Approximate values from a learned model for materials that may not exist

YPtGa (P-62m, no. 189); ML-r2SCAN; plasma frequency 4.06 eV
CaZr(BO3)2 (P6_3/m, no. 176); ML-DD-r2SCANH with spin-orbit coupling; predicted band-gap energy 8.24 eV
CaPbMg14Te16 (P-4m2, no. 115); ML-r2SCAN, quasi-harmonic to first order; r2SCAN-calculated average linear thermal expansivity at T = 300 K 5.6 ppm/°C
a-SiO2-B2O3-GeO2-P2O5 (molar ratio 49.7:15.2:29.1:6.1); ML-r2SCAN+rVV10 (remark: a learned potential made the glass); formation energy relative to the pure elements -2.47 eV/atom